Estimated by a model fitted to DFT

1. molybdenum(110) in contact with lanthanum indate (100) (orthorhombic perovskite structure): ML-predicted r²SCAN+rVV10 (remark: this method failed a lab check: a work of adhesion's change between two substrates) reversible work per unit area to separate the interface into two free surfaces 2.5 J/m2
2. tantalum digermanide (10-11) on top of iridium(111): ML-predicted r²SCAN+rVV10 work per unit area to separate the interface into two free surfaces 4 J/m2
3. cadmium(0001) on top of diiron boride (101): ML-predicted r²SCAN+rVV10 work per unit area to separate the interface into two free surfaces 1.9 J/m2
4. cadmium(0001) on top of Zr3Al3C5(0001): ML-predicted r²SCAN+rVV10 work per unit area to separate the interface into two free surfaces 1.5 J/m2